# Predictions of a model fitted to DFT for known or invented materials

ML-r²SCAN+rVV10 run on Pd3LiRb2Sb2 [R-3m] finished: formation energy from the elements = -0.5 eV/atom
ML-r2SCAN run on Cr3TiEuAs5 [P-6m2] finished: estimated band gap E_g = 0.0 eV
ML-r2SCAN run on K14Sb7Te2O17F23(001) slab [P-1], from the bulk band edges finished: ionization potential = 5.7 eV
ML-HSE06 with spin–orbit coupling run on In0.9375Ga0.0625P0.5Sb0.5/HgMgTe (Hg content 43.75%), strained to InAs0.5625Sb0.4375 (001) (remark: this method failed a lab check) finished: valence band offset ΔE_v (positive if lower in Hg0.4375Mg0.5625Te) = 0.4 eV
ML-r²SCAN+rVV10 run on PdLa6P2Se3 [C2/m] finished: modulus of rigidity = 35 GPa
ML-HSE06 run on WBaF6 [R-3m] finished: electronic contribution to the dielectric constant = 2.4
ML-HSE06 run on a-Ta0.53Si0.25Y0.15Ti0.07O2.19 (remark: a learned potential made the glass) finished: estimated band gap (tail states included) = 4.7 eV
ML-DD-RSH-CAM run on ScGa7N8 [Cm], Si on Ga's site (remark: further charges may be stable) finished: (+/0) defect level above the top of the valence band = 3.8 eV
an ML model of a learned potential run on amorphous La52Al25As23 oxide finished: mass density ρ_m = 5.1 g/cm³
ML-r²SCAN+U run on Sc3CsO2N2 [P21/m] finished: formation energy from the elements = -2.5 eV/atom
ML-HSE06 with spin–orbit coupling run on GeSn (Sn content 3.125%)/SiGe (Ge content 40.625%), strained to Si (001) (remark: this method failed a lab check) finished: valence band offset ΔE_v (positive if lower in Si0.59375Ge0.40625) = 0.7 eV
ML-r2SCAN run on ScHf2As4 [C2/m] finished: ω_p = 3.2 eV